Predictions of a model fitted to DFT for materials that may not exist (not calculations):

At the ML-r²SCAN level, HfCoGa$_2$ (I4mm) shows an estimated band gap of 0.00 eV.
At the ML-r²SCAN level, AgAlSiO$_4$ (R3c) shows a total (electronic + ionic) dielectric constant of 4.55.
At the ML-r²SCAN level, Sc$_2$PtCu (P4/mmm) shows a formation energy per atom of -0.81 eV atom⁻¹.
At the ML-r²SCAN level, the interface between Hf$_3$Rh$_5$ and ZnO(0001) shows an energy per unit interface area of -1.18 J/m^2.
According to ML-r²SCAN, the (10$\bar{1}$2) surface of SrPbYb$_8$Si$_6$O$_{26}$ (P3) has a γ$_{surf}$ of 1.12 J/m^2.
According to ML-r2SCAN with HSE06 band edges, N$_{Se}$ in K$_2$CeSc$_2$Se$_6$ (C2/m) (at the allowed chemical potentials that minimize its formation energy) (remark: further charges may be stable) has an E$_{form}$ (E$_F$ at midgap) of 1.95 eV.
At the ML-r²SCAN level, the (10$\bar{1}$2) surface of LiCuGa$_2$O$_4$ (P$\bar{3}$m1) (from the bulk band edges) shows an IP of 4.82 eV.
According to ML-r2SCAN+rVV10 with HSE06 band edges, CuAu(101) on SiO2(0001) (quartz structure) has an n-type SBH of 2.75 eV.
According to ML-r²SCAN, LuWO$_4$Br (P4/nmm) (remark: without LO-TO splitting) has a highest-frequency Γ mode without LO–TO splitting of 1017 1/cm.
According to ML-r²SCAN, the interface between VPt$_2$ and GaSb(001) has an energy per unit interface area of 0.49 J/m^2.
At the ML-HSE06 level, the (100) surface of Ba$_2$NpS$_6$ (P4$_2$/nmc) (from the bulk band edges) shows an IP of 5.34 eV.
At the ML-r2SCAN+rVV10 level, amorphous (In$_2$O$_3$)$_{0.235}$(ZnO)$_{0.432}$(WO$_3$)$_{0.21}$(SnO$_2$)$_{0.123}$ (remark: a learned potential made the glass) shows a density of 6.63 g/cm3.
According to ML-r²SCAN, crystalline MoTc/HfO$_2$ (remark: a learned potential made the glass) has an unrelaxed W$_{sep}$ of 2.55 J/m^2.
At the ML-r2SCAN on a learned potential's paths level, V$_{Se}$ migration in La$_2$PSe (P6$_3$/mmc) (path: the easiest) shows a migration barrier of 2.42 eV.
At the ML-HSE06 level, rubidium auride (F$\bar{4}$3m) shows an electronic dielectric constant of 3.60.
According to ML-r2SCAN+rVV10 with HSE06 band edges, Sb$_{As}$ in ordered GaAs$_{0.875}$Sb$_{0.125}$ (F$\bar{4}$3m) (at the allowed chemical potentials that minimize its formation energy) (remark: further charges may be stable) has an E$_{form}$ (E$_F$ at midgap) of 0.07 eV.
At the ML-PBEsol level, ScZr3C4 (Pm-3m) shows a bulk modulus of 217 GPa.
According to ML-r2SCAN+rVV10, hexagonal Co(0001) on TiAl(101) (remark: this method failed a lab check) has a work of separation of 4.47 J/m^2.
At the ML-r²SCAN level, NiIr$_2$Zn$_2$GeSb (P4/nmm) shows an estimated band gap of 0.00 eV.
According to ML-r2SCAN+rVV10, R-3m LaCuO2(11-20) on Imma Zn2SnO4(101) [spinel (111)] (remark: this method failed a lab check) has a work of separation of 1.74 J/m^2.
According to ML-r²SCAN, Ni2RhAgGa2 (P-6m2) has a plasma energy of 4.70 eV.
According to ML-r2SCAN+D3, amorphous Ga$_{13}$As$_{41}$S$_{46}$ (remark: a learned potential made the glass) has an estimated gap without tail states of 1.65 eV.
According to ML-r2SCAN+rVV10 with HSE06 band edges, a Co(0001)/BaF$_2$(111) stack has an n-type SBH of 3.29 eV.
According to ML-r²SCAN, the (100) surface of Si$_3$VTa$_3$N (I4$_1$32) has an electron work function of 4.13 eV.
At the ML-r2SCAN, quasi-harmonic to first order level, VNiN (P2$_1$/m) shows an average linear CTE at 300 K (r2SCAN) of 8.3 ppm/°C.
According to ML-r²SCAN, Sr and Ga on each other's sites in Sr$_2$La$_4$Ga$_3$ (P4$_2$/mmc) (charge: 0) has an E$_f$ (close antisite pair) of 1.67 eV.
According to ML-r2SCAN with HSE06 band edges, the interface between V and SiGe(110) (remark: this method failed a lab check) has an n-type SBH of 0.63 eV.
According to ML-r2SCAN+U, K$_8$BaCaSi$_6$O$_{18}$ (Cc) has a G of 28.1 GPa.
At the ML-r²SCAN level, CaGaSnH (P3m1) (T = 300 K) shows a lattice contribution to thermal conductivity in the isotopically pure limit of 4.5 W/(m·K).
At the ML-r2SCAN+rVV10 level, P63cm GdInO3(10-10) on P63/mmc MoTe2(0001) (remark: this method failed a lab check) shows a work of separation of 0.46 J/m^2.
At the ML-r2SCAN with HSE06 band edges level, P$_{S}$ in Tb$_2$MgS$_4$ (Pca2$_1$) (remark: further charges may be stable; 4f levels left out) shows a transition level ε(1-/0) measured from the VBM of 0.91 eV.
At the ML-HSE06 + spin-orbit coupling level, AlP0.3125Sb0.6875/GaAs0.5625Sb0.4375 on InP(001) (remark: this method failed a lab check) shows a conduction band offset (GaAs$_{0.5625}$Sb$_{0.4375}$ relative to AlP$_{0.3125}$Sb$_{0.6875}$) of -0.32 eV.